About these data: all values are estimated by a machine-learned model of the named method and are neither calculated nor measured. Some random noise has been added.

For the complex formed by a scandium dopant on a germanium site and a scandium interstitial (Sc(Ge)–Sc(i)) in zinc-blende GeSi (an ordered alloy), the Eb (neutral pair from neutral constituents, positive means attraction) at the surrogate HSE level of theory is 2.8 eV.
The predicted complex binding energy for neutral defects (isolated defects minus complex) for the Ba-Sc pair (Ba$_{\mathrm{Ge}}$–Sc$_{\mathrm{Ge}}$) in zinc-blende SiGe (atomically ordered alloy), using surrogate HSE, is 2.0 eV.
In the surrogate HSE description of a complex of one vacancy and two P and one C on adjoining lattice sites in diamond-cubic Ge (Fd-3m), the total binding energy (neutral cluster relative to all its separate neutral parts, positive if bound) is 3.01 eV.
Modelling the Si(Ge)-Na(i) associate in diamond-cubic Ge (Fd-3m, no. 227) with surrogate HSE, one finds that the association energy (positive if bound) for neutral pair from neutral constituents is about 0.3 eV.
Checked the surrogate HSE pairing energy (positive means attraction) for neutral defects for Se incorporated on the Si sublattice next to a Ta interstitial (Se_Si–Taᵢ) in zinc blende GeSi (F4̄3m, cubic, ordered mixed crystal) and got 0.84 eV.
Q: What is the surrogate HSE pair binding energy (energy cost of separating the pair) for neutral pair from neutral constituents for a substitutional In dopant neighboring Al in an interstitial position (In_Si–Al_i) in silicon? A: 1.9 eV.
For a system consisting of a Ti substitutional adjacent to a Ba substitutional (TiSi–BaSi) in silicon (Si), the surrogate HSE binding energy (positive if they attract) (between neutral defects) is about 2.5 eV.
For the H_i defect held at a dopant-vacancy complex of composition P3V in diamond-cubic Ge (remark: all defects neutral), we find the surrogate HSE interstitial trapping energy to be about 2.3 eV.
For the B_Si–Na_Si complex in zinc-blende SiGe (atomically ordered alloy), the association energy (neutral defects, positive = bound) expected from surrogate HSE is 0.67 eV.
If you need the trapping energy (energy released when the neutral cluster binds one more neutral interstitial) for a single Na interstitial held at a dopant-vacancy complex of composition B2V in diamond cubic silicon, surrogate HSE gives about 3.4 eV.
The association energy for neutral defects (> 0 is attractive) that surrogate HSE assigns to a Zn–Mg defect pair (Zn_Si–Mg_Si) in elemental silicon is about 1.3 eV.
Surrogate HSE predicts the interstitial-to-cluster binding energy for the defect in diamond cubic Si (Fd-3m) made by adding an extra Na atom between lattice sites to the B4V cluster (remark: all defects neutral) to be about 3.5 eV.
For a cluster of one Se and one As substituted next to a vacancy in diamond-cubic Ge, the total binding energy (fully separated minus clustered, neutral charge states throughout) expected from surrogate HSE is 3.8 eV.
The value we adopt for the surrogate HSE complex binding energy (> 0 is attractive) for neutral defects of a defect pair of a substitutional O impurity at the Si site and interstitial Ni in zinc blende SiGe (an ordered alloy) is 1.3 eV.
With exchange and correlation described by surrogate HSE, the binding energy (neutral pair from neutral constituents, energy released on pairing) for the Pt–C complex (Pt(Ge)–C(i)) in zinc-blende Si0.5Ge0.5 (modeled as an ordered alloy) is 1.24 eV.
Q: What is the surrogate HSE binding energy (positive if they attract) (between neutral defects) for Ru on Si's site next to Sn on Si's site in zinc-blende SiGe (F-43m, an ordered alloy)? A: 0.2 eV.
Going by surrogate HSE, the association energy (positive means attraction) for neutral pair from neutral constituents for a substitutional barium impurity next to a substitutional arsenic impurity in diamond cubic silicon (Fd3̄m, no. 227) should be 2.3 eV.
According to surrogate HSE, the association energy (neutral pair from neutral constituents, > 0 is attractive) for a vacancy–Nb defect pair (VGe–NbGe) in zinc-blende Si0.5Ge0.5 (ordered mixed crystal) equals 2.7 eV.
